# Properties predicted by machine learning for real and hypothetical materials

ML-HSE06 run on amorphous SiO2-Al2O3-Sc2O3 (25.7 mol% Al2O3 and 5.9 mol% Sc2O3, balance SiO2) (remark: a learned potential made the glass) finished: estimated gap with tail states = 5.65 eV
ML-HSE06 run on amorphous S62As23Ge15 (remark: a learned potential made the glass) finished: estimated gap without tail states = 2.93 eV
ML-HSE06 run on amorphous Y0.38Si0.34Sc0.28O1.07N0.4 (remark: a learned potential made the glass) finished: estimated gap with tail states = 4.18 eV
ML-HSE06 run on amorphous Se39S26Ga25Sb10 (remark: a learned potential made the glass) finished: estimated gap without tail states = 2.18 eV
ML-HSE06 run on amorphous Al0.7Si0.3O0.84N0.54 (remark: a learned potential made the glass) finished: estimated gap with tail states = 4.11 eV
ML-r²SCAN run on amorphous As60La27Ti13 oxynitride with 31% N (remark: a learned potential made the glass) finished: estimated gap with tail states = 2.30 eV
ML-HSE06 run on amorphous Al0.67Si0.33O0.9N0.51 (remark: a learned potential made the glass) finished: estimated gap with tail states = 4.19 eV
ML-HSE06 run on amorphous As54Sb9Te37 (remark: a learned potential made the glass) finished: estimated gap without tail states = 1.35 eV
ML-r2SCAN+D3 run on amorphous Se70Te17Ge13 (remark: a learned potential made the glass) finished: estimated gap without tail states = 1.41 eV
ML-HSE06 run on amorphous Te26S25As21Ba17Ge11 (remark: a learned potential made the glass) finished: estimated gap without tail states = 2.02 eV
ML-HSE06 run on amorphous Sc2O3-Ga2O3 (33 mol% Ga2O3, balance Sc2O3) (remark: a learned potential made the glass) finished: estimated gap with tail states = 4.82 eV
ML-r²SCAN run on amorphous Al2O3-MgO-SiO2 (32.1 mol% MgO and 15.3 mol% SiO2, balance Al2O3) (remark: a learned potential made the glass) finished: estimated gap with tail states = 3.99 eV
ML-r2SCAN+D3 run on amorphous Se54As25Ga21 (remark: a learned potential made the glass) finished: estimated gap without tail states = 1.67 eV
ML-r²SCAN run on amorphous Ge0.56Ta0.26Mg0.18O1.57N0.26 (remark: a learned potential made the glass) finished: estimated gap with tail states = 3.10 eV
ML-r2SCAN+D3 run on amorphous As21Sb12Se40Ge27 (remark: a learned potential made the glass) finished: estimated gap without tail states = 1.36 eV
ML-r²SCAN run on amorphous Si0.86Mg0.14O1.15N0.47 (remark: a learned potential made the glass) finished: estimated gap with tail states = 3.66 eV
ML-HSE06 run on amorphous Ta2O5-SiO2-Sc2O3 (36.1 mol% SiO2 and 12.3 mol% Sc2O3, balance Ta2O5) (remark: a learned potential made the glass) finished: estimated gap with tail states = 4.83 eV
ML-HSE06 run on amorphous Si47La41Mg12 oxynitride with 31% N (remark: a learned potential made the glass) finished: estimated gap with tail states = 4.11 eV
ML-r2SCAN+D3 run on amorphous Ge42As10Sb4Se33Te11 (remark: a learned potential made the glass) finished: estimated gap without tail states = 1.24 eV
ML-HSE06 run on amorphous S66Sn20Se14 (remark: a learned potential made the glass) finished: estimated gap without tail states = 2.25 eV
ML-r2SCAN+D3 run on amorphous Se43Te33Ge24 (remark: a learned potential made the glass) finished: estimated gap without tail states = 1.30 eV
ML-HSE06 run on amorphous Si48Te38Ga14 (remark: a learned potential made the glass) finished: estimated gap without tail states = 1.71 eV
ML-HSE06 run on amorphous Si0.5La0.4Y0.1O1.11N0.43 (remark: a learned potential made the glass) finished: estimated gap with tail states = 4.27 eV
ML-r²SCAN run on amorphous Si0.59Al0.41O1.13N0.44 (remark: a learned potential made the glass) finished: estimated gap with tail states = 3.67 eV
ML-HSE06 run on amorphous Si0.95La0.05O1.16N0.54 (remark: a learned potential made the glass) finished: estimated gap with tail states = 4.50 eV
ML-r2SCAN+D3 run on amorphous Se48As37Te12Ga3 (remark: a learned potential made the glass) finished: estimated gap without tail states = 1.46 eV
ML-HSE06 run on amorphous Al2O3-SiO2-MgO-TiO2 (26.4 mol% MgO, 25.8 mol% Al2O3 and 5 mol% TiO2, balance SiO2) (remark: a learned potential made the glass) finished: estimated gap with tail states = 4.83 eV
ML-HSE06 run on amorphous TiO2-Ta2O5-SiO2 (36.5 mol% SiO2 and 17.6 mol% Ta2O5, balance TiO2) (remark: a learned potential made the glass) finished: estimated gap with tail states = 4.39 eV
ML-HSE06 run on amorphous Sr48Si32Al15Y5 oxide (remark: a learned potential made the glass) finished: estimated gap with tail states = 5.12 eV
ML-HSE06 run on amorphous Si0.43Ti0.31Sc0.26O1.31N0.37 (remark: a learned potential made the glass) finished: estimated gap with tail states = 3.40 eV
ML-HSE06 run on amorphous Se48Pd20Ge19Si13 (remark: a learned potential made the glass) finished: estimated gap without tail states = 2.22 eV
ML-HSE06 run on amorphous As49Sb14Te27Si10 (remark: a learned potential made the glass) finished: estimated gap without tail states = 1.46 eV